Read every value below as a machine-learned estimate of what the stated method would give, not as a calculation or measurement. Some random noise has been added.

Density functional theory with estimated r2SCAN+rVV10 puts the work of adhesion (energy per area to part the interface into relaxed surfaces, leaving the impurity where the energy is lower) for NiAl(110) deposited over 1.0e15 atoms/cm² of H on LaAlO3(10-10) (rhombohedral perovskite structure) (remark: this method failed a lab check: a work of adhesion's change between two substrates) at about 0.77 J/m².
Evaluating the overall cluster binding energy (all species neutral, positive when more stable than the fully separated parts) for a vacancy decorated with two P and two Te on adjacent substitutional sites in Ge (Fd-3m) with estimated HSE06 gives about 7.7 eV.
Note that the estimated HSE06 pair binding energy (neutral charge states, negative if unbound) for the first-neighbour pair formed by Nb substituting for B and the C interstitial in BAs is 2.07 eV.
The value we adopt for the estimated HSE06 complex binding energy (sum of the two neutral formation energies minus that of the neutral pair) of a single Be atom replacing La with substitutional C on the La site as its nearest neighbour in LaAlO3 (R-3c) is about 3.5 eV.
As for substitutional As at the junction of Pt2Si and Si(111) (remark: an idealized interface), the interfacial segregation energy (energy at the preferred interface site, taking the semiconductor interior as zero) with estimated r2SCAN comes out at -0.5 eV.
The estimated r2SCAN data give the relaxed adhesion energy (work per area to split the interface, minimized over which surface keeps the impurity) for the Nb(110)/Pb-ended PbTiO3(100) (tetragonal perovskite structure) stack with O at 9.2 atoms per nm² between the layers (remark: not checked against measurements) as 0.26 J/m2.
Question: For interstitial vanadium in the first coordination shell of interstitial Ta in silicon, what is the pairing energy (isolated neutral defects minus neutral pair, positive if bound) in estimated HSE06? Answer: 1.4 eV.
The estimated HSE06 data give the pair binding energy (neutral charge states, negative if unbound) for the Zn-on-W substitution directly beside one S atom adsorbed on the sheet in monolayer WS2 as about 1.2 eV.
The predicted interfacial dopant segregation energy for Se substituting for Ge sitting between the PtGe2 film and the Ge(001) surface (remark: an idealized interface), using estimated r2SCAN, is -2.2 eV.
The estimated r2SCAN value of the relaxed work of adhesion for the Au(001)-on-W2C(101) (ζ-Fe2N structure) interface carrying B at a coverage of 1.10 ML (remark: not checked against measurements) is 1.8 J/m2.
For Au(111) on PdCoO2(01-12) (delafossite structure) with Cl at a coverage of 0.75 ML between them (remark: not checked against measurements), the impurity-modified work of separation at the estimated r2SCAN level of theory is 0.6 J/m2.
